compound; space group; case; method; remark; result
AlₓGa₁₋ₓAs (x = 0.875)/In₀.₄₃₇₅Al₀.₁₂₅Ga₀.₄₃₇₅As heterostructure, (001) orientation, at the in-plane lattice constant of GaAs; -; -; ML-HSE06 + SOC; this method failed a lab check; hole barrier from the first layer into the second -0.6 eV
KNbO₃/AgSbO₃ heterostructure, (001) orientation, at the in-plane lattice constant of CaSnO₃; -; -; an ML model of a dielectric-dependent hybrid + SOC; this method failed a lab check; electron barrier from the first layer into the second -1.3 eV
MgZr₃N; #47; -; ML-r²SCAN; -; predicted band gap 0.0 eV
Zr₆Nb₄Al₃Sb₃; #12; -; ML-r²SCAN; -; energy of formation -0.5 eV/atom
Ca₂Pd₄GeV₃; #115; -; ML-r²SCAN; -; plasma frequency 2.1 eV
BaB₄; #127; V_B migration, path: the easiest; ML-r2SCAN on a learned potential's paths; -; migration barrier 2.0 eV
Hf₃SnP₂H₆Pb₂O₆; #2; -; ML-r2SCAN+rVV10; -; predicted band gap 1.6 eV
Rh; -; dilute W impurity; ML-r²SCAN; -; heat of solution from its element -1.1 eV
amorphous Si₀.₇₅Al₀.₁₉B₀.₀₆O₀.₉₈N₀.₆; -; -; ML-r2SCAN with HSE06's shift; "a learned potential made the glass; this method failed a lab check"; predicted Tauc gap 5.4 eV
Bi₃RbO(1 1 0) slab; #221; -; ML-r2SCAN+rVV10; -; work function 3.5 eV
davanite (K₂TiSi₆O₁₅); -; neutral K vacancy, K-rich regime; ML-r²SCAN; -; defect formation energy 5.9 eV
BiB2S4; P4/nnc; -; ML-HSE06; -; predicted band gap 2.9 eV
Ag2MgGeTe4; R-3m; -; ML-r2SCAN+rVV10; -; plasma frequency 2.6 eV
FrK2ScVBr8; P21; -; ML-HSE06; -; predicted band gap 3.4 eV
C₁₅H₁₃N₃; #2; N vacancy; ML-DD-RSH-CAM; further charges may be stable; transition level above valence band (+1/0) 0.8 eV
Sm₃Ga₅O₁₂ garnet; -; gallium–samarium anti-site defect pair, charge: 0; ML-r²SCAN; -; energy to exchange two nearby atoms 3.1 eV